Machine-learning estimates for known or invented materials (not simulated directly)

With ML-r2SCAN shifted to the HSE06 gap, we obtain for orthorhombic Ca4NCl5 (space group Immm) a RI at 589 nm (along c) of 1.8.

Calculations on orthorhombic Rb4FCl3 (space group Cmce) with ML-r2SCAN+rVV10 yield an energy spacing of the two uppermost valence bands of 0.00 eV.